Task: estimate the ML-r2SCAN+U result for rhombohedral Mg2MnSnO6 [R3, #146].
Answer: electron effective mass m* 2.10 m0

Task: estimate the ML-r2SCAN+U result for Ni2FeAsO6 [R3].
Answer: electron effective mass m* 12.6 m0